Estimates, from a fitted model

# ML-estimated ionization energy [eV]
CsAg₀.₃B₀.₇SeF 4.99
NiHBr3 7.25
Cr2Rh3N5 4.94
Ga₀.₁₅Al₀.₈₅Sb 5.19
CsK₂As 1.82
Cs₆AlPt₃I₃Cl₂₄ 7.26
TiCu₃S₃N₃Cl₇ 6.52
Rb6I4S 4.46
CaSrSeF 4.23
RhBr3 6.61
Cd₃GeTe₂Se₂ 5.73
CH5N2GeBr3 6.48
K₄HgCl₆ 7.13
SrMg₂P₂ 4.59
Pd₀.₈Pt₀.₂Cl₂ 7.09
BaP₂Hg₂ 4.46